Surrogate-model predictions

According to surrogate HSE06, the Zr_Ga-K_i pair in wurtzite GaN (P63mc) has a binding energy (positive if they attract) (between neutral defects) of -0.34 eV.

According to estimated HSE06, an I atom occupying an O site beside a Be atom occupying a Hf site in Hf0.5Zr0.5O2 in hafnia's polar orthorhombic form, with Hf and Zr in alternate (001) planes has an energy lowering upon pairing, Be_Hf(-2) + I_O(-1) → Be_Hf–I_O(-3) of 1.34 eV.